Crystal  Functional  Remark  ΔE$_v$ (first layer relative to the second layer) [eV]
In$_{0.75}$Ga$_{0.25}$As$_{0.5625}$P$_{0.4375}$/In$_{0.25}$Al$_{0.75}$As$_{0.875}$Sb$_{0.125}$ (substrate: InP(001))  ML-HSE06 + spin-orbit coupling  this method failed a lab check  0.02